# Properties predicted by machine learning (not calculations)

[ML-r2SCAN] amorphous SiO2/HfO2 with a mixed-oxide dipole layer (75% Cs, 25% Rb) (remark: a learned potential made the glass; this method failed a lab check; the HfO2 is largely crystalline): threshold voltage shift = -2.193 V